A fitted model's guesses for possibly hypothetical materials (not first-principles results)

Calculations on Ga2CaBr8 (C2/m, #12) with ML-r2SCAN+rVV10 yield a mean electron effective mass of 0.54 electron masses.

With ML-r2SCAN+rVV10, we obtain for PbBe3CsCl9 (R3c, #161) a mean electron effective mass of 3.7 electron masses.

With ML-r2SCAN+U, we obtain for MnCaSiO4 (Cmcm, #63) a mean electron effective mass of 0.47 electron masses.

With ML-r2SCAN+rVV10, we obtain for ordered Mg0.8Hg0.2Te (P63mc, #186) a mean electron effective mass of 0.191 electron masses.

Calculations on Ag3ScO3 (R-3c) with ML-r2SCAN yield a mean electron effective mass of 0.62 electron masses.

With ML-r2SCAN, we obtain for RbNaSeO3·2H2O (P1) a mean electron effective mass of 1.35 electron masses.

With ML-r2SCAN+rVV10, we obtain for C11H16NO5As (P-1, #2) a mean electron effective mass of 5.9 electron masses.

With ML-r2SCAN, we obtain for LiCl (Fm-3m) a mean electron effective mass of 0.49 electron masses.